Throughout this document, values are a machine-learned model's estimates of what the named functional would produce, not calculations or measurements. Some random noise has been added.

The E_bind for neutral pair from neutral constituents (> 0 is attractive) that surrogate hybrid DFT (HSE06) assigns to a tantalum–nitrogen defect pair (Ta_Ge–Nᵢ) in diamond-cubic germanium (Fd-3m, #227) is 2.95 eV.
System: iron at an interstitial site at the boundary between Ge(111) and a film of Ag (remark: an idealized interface); functional: surrogate DFT (r2SCAN); segregation energy (negative when the best interface site is more stable than a site inside the semiconductor): -0.94 eV.
In the surrogate hybrid DFT (HSE06) description of the dopant-decorated vacancy PS3V in diamond cubic Si (Fd-3m, #227), the total binding energy (neutral cluster relative to all its separate neutral parts, positive if bound) is 10.3 eV.
At the surrogate hybrid DFT (HSE06) level, the association energy for neutral pair from neutral constituents (energy cost of separating the pair) for a pair made of interstitial Cu and interstitial Cr in anatase (TiO$_2$) is 0.1 eV.
Here the interstitial trapping energy for oxygen at an interstitial site trapped by the B3V complex in germanium (remark: all defects neutral) is given by surrogate hybrid DFT (HSE06) as 2.8 eV.
With exchange and correlation described by surrogate DFT (r2SCAN), the relaxed separation work (lower of the values for leaving the impurity on the film or on the substrate) for CuZn(110) bonded to Ni2Si(210) with an amount of sulfur equivalent to 0.75 ML in between (remark: not checked against measurements) is 1.02 J/m².
Entry for substitutional tellurium located at the Si(001)/ZrGe2 boundary (remark: an idealized interface): surrogate DFT (r2SCAN) solute segregation energy (energy with the dopant at its preferred interface site less that with it in the semiconductor) = about -1.92 eV.
Applied to Ge on Si's site next to interstitial Sc in diamond cubic Si (Fd-3m), surrogate hybrid DFT (HSE06) gives the binding energy of the complex (positive means attraction) for neutral defects as -0.1 eV.
Based on surrogate hybrid DFT (HSE06), the sequential binding energy (energy with which the preformed neutral cluster holds one further neutral interstitial) for Si (elemental silicon) containing an extra silver atom between lattice sites attached to the Te3V complex is estimated at 2.2 eV.
Based on surrogate hybrid DFT (HSE06), the overall cluster binding energy (all species neutral, positive when more stable than the fully separated parts) for a cluster of one Si and one B substituted next to a vacancy in diamond-cubic Ge (Fd-3m, cubic) is estimated at 0.2 eV.
Here the binding energy of the complex (energy released on pairing) for neutral pair from neutral constituents for the As_{Se}–S_{Se} complex in 2H-WSe2 is given by surrogate hybrid DFT (HSE06) as 0.4 eV.
With the surrogate DFT (r2SCAN) functional, the relaxed adhesion energy (work per area to split the interface, minimized over which surface keeps the impurity) for the Ag(111)/LaAlO3(10-14) boundary decorated with magnesium at a coverage of 0.91 ML (remark: not checked against measurements) works out to 1.05 J/m².
